Q: What does ML-HSE06 give for monoclinic TbO2H (remark: 4f levels left out)?
A: The estimated band-gap energy is 5.6 eV.

Task: estimate the ML-r²SCAN with HSE06 band edges result for Gd(Na) in orthorhombic ZnNa2GeO4 (Pna21) (remark: further charges may be stable; 4f levels left out).
Answer: (0/-) acceptor level above the valence band 4.6 eV

Task: estimate the ML-r2SCAN result for neutral V(Ga) in orthorhombic Ga6Co6Hf (Immm) (under gallium-rich conditions).
Answer: formation enthalpy 1.9 eV

Task: estimate the ML-r²SCAN+rVV10 result for orthorhombic Np3At2H6Cl7 (Cmmm).
Answer: effective mass of electrons 21 m_e